Task: estimate the ML-r2SCAN shifted to the HSE06 gap result for CaLaAgTe2S [#63].
Answer: birefringence at a wavelength of 589 nm 0.13

Task: estimate the ML-r2SCAN shifted to the HSE06 gap result for RbCrUO6(NO3) [#14].
Answer: birefringence at a wavelength of 589 nm 0.08

Q: What does ML-r2SCAN shifted to the HSE06 gap give for Cs3NdMo3O12 [#62]?
A: The birefringence at a wavelength of 589 nm is 0.018.

Task: estimate the ML-r2SCAN shifted to the HSE06 gap result for C9H9N5O [#2].
Answer: birefringence at a wavelength of 589 nm 0.5